- Mg7Cd3Te2S8 [P3m1], (11-21) surface: ML-r2SCAN meta-GGA surface energy 0.54 J/m2
- SnSi₂As₄ [P-42m, #111]: ML-r2SCAN meta-GGA (remark: without LO-TO splitting) highest zone-center phonon 406 cm-1
- monolayer PtS2 on AuIn2(111): ML-r²SCAN+rVV10 unrelaxed work of separation 0.61 J/m²
- BaLaScZrO6 [P21/m], (001) surface, from the bulk band edges: ML-HSE06 hybrid DFT ionization potential 5.70 eV
- ZrTi₂C₃ [P-3m1, #164]: ML-r²SCAN, quasi-harmonic to first order mean linear thermal expansion at 300 K by r2SCAN 6.4 10⁻⁶/K
- HfAg₉ [C2/m, #12]: ML-r2SCAN meta-GGA formation energy 0.04 eV/atom
- SrNb₁₃O₁₈ [P1, #1], neutral V_O, O-rich conditions: ML-r²SCAN+U formation energy 5.26 eV
- Zr6WBi2 [P-62m]: ML-r2SCAN meta-GGA plasma frequency 2.04 eV